Formula  Symmetry  Case  Method  Formation energy of a close antisite pair [eV]
tetragonal TaCuSn₂  No. 129  Cu/Sn site exchange, charge: 0  ML-r2SCAN meta-GGA  1.33
orthorhombic GdNd₇O₁₂  No. 24  Gd/Nd site exchange, charge: 0  ML-r2SCAN meta-GGA  -0.10